Output of a DFT surrogate for possibly hypothetical materials

ML-r²SCAN and r²SCAN+rVV10 predicts that BaLi2SnMo3Pd2Se8 in P3121 has a high-frequency dielectric constant of 14.
ML-DFT (r2SCAN) gives AgLiCdSiSe4 in I-4 an electronic part of the relative permittivity at the r²SCAN level of 6.0.
ML-DFT (r2SCAN) predicts that C8H5NO2 in P-1 has a high-frequency dielectric constant of 3.3.
ML-DFT (r2SCAN) predicts that Hf1 K2 O3 in C2/m has an electronic part of the relative permittivity at the r²SCAN level of 3.3.
ML-HSE06, on the structure from r²SCAN+U gives Fe2 O5 Pb3 in Immm a high-frequency dielectric constant of 7.1.
ML-DFT (r2SCAN) predicts that InAsS3 in Cmc21 has an electronic part of the relative permittivity at the r²SCAN level of 10.
ML-DFT (r2SCAN) predicts that K2 Mg1 Si1 Te4 in I4̄2m has an electronic part of the relative permittivity at the r²SCAN level of 5.6.
ML-hybrid DFT (HSE06) gives Ba3 C2 Mn1 O9 in C2/c a high-frequency dielectric constant of 3.2.
ML-DFT (r2SCAN) predicts that Ba2 N3 W1 in P1̄ has a high-frequency dielectric constant of 6.4.
ML-r²SCAN and r²SCAN+rVV10 predicts that Ac1 Cl3 Pr2 Se1 Te2 in Pm has a high-frequency dielectric constant of 6.6.
ML-hybrid DFT (HSE06) predicts that Cr1 K1 O6 V1 in P3̄1c has a high-frequency dielectric constant of 4.9.
ML-DFT (r2SCAN) predicts that Al1 Cr3 S8 V1 in R3m has an electronic part of the relative permittivity at the r²SCAN level of 9.
ML-hybrid DFT (HSE06) gives Mn1 Na6 Ni3 O12 Sb2 in P2 a high-frequency dielectric constant of 3.4.
ML-DFT (r2SCAN) predicts that Mo1 Ru2 S6 in Cmcm has an electronic part of the relative permittivity at the r²SCAN level of 14.
ML-hybrid DFT (HSE06) gives Cr1 Fe1 O5 P1 in Pnma a high-frequency dielectric constant of 3.7.
ML-hybrid DFT (HSE06) gives Al1 B1 Mg1 O4 in I4̄ a high-frequency dielectric constant of 2.6.
ML-DFT (r2SCAN) predicts that Be1 Cs8 O16 Ti4 Zn3 in Pm has a high-frequency dielectric constant of 3.2.
ML-hybrid DFT (HSE06) gives MgAgSF in P4/nmm a high-frequency dielectric constant of 4.7.
ML-r²SCAN and HSE06 predicts that Eu2Mo3O12 in C2/c has a high-frequency dielectric constant of 3.9.
ML-DFT (r2SCAN) predicts that Ga4 S3 Se6 Tm2 in P2₁ has an electronic part of the relative permittivity at the r²SCAN level of 6.4.
ML-DFT (r2SCAN) predicts that Gd3YV4O16 in C222 has an electronic part of the relative permittivity at the r²SCAN level of 4.1.
ML-DFT (r2SCAN) gives Ca1 Lu2 Pu4 S12 in P1̄ an electronic part of the relative permittivity at the r²SCAN level of 7.8.
ML-DFT (r2SCAN) gives Al1 B1 F2 O3 Sr1 in P6̄2c a high-frequency dielectric constant of 2.5.
ML-DFT (r2SCAN) predicts that Cu2 Hf1 Mn1 S4 in I4̄2m has an electronic part of the relative permittivity at the r²SCAN level of 7.1.
ML-DFT (r2SCAN) predicts that As1 La3 O3 in C2/m has a high-frequency dielectric constant of 7.1.
ML-r²SCAN and r²SCAN+rVV10 gives Sc4 Se12 Y2 Zn3 in P4̄2m a high-frequency dielectric constant of 7.7.
ML-DFT (r2SCAN) predicts that Gd1 Nb1 O6 Ra2 in Fm3̄m has a high-frequency dielectric constant of 4.6.
ML-DFT (r2SCAN) predicts that Be2SnGeP4 in I-4 has an electronic part of the relative permittivity at the r²SCAN level of 10.
ML-hybrid DFT (HSE06) predicts that O4 Tm1 Y1 in Cm has a high-frequency dielectric constant of 3.6.
ML-hybrid DFT (HSE06) gives GaCoSnO5 in Pnma a high-frequency dielectric constant of 4.1.
ML-hybrid DFT (HSE06) gives Ag2 Pb1 Se2 in P3̄m1 a high-frequency dielectric constant of 12.
ML-DFT (r2SCAN) predicts that Mg3BeO4 in Pmn21 has an electronic part of the relative permittivity at the r²SCAN level of 2.8.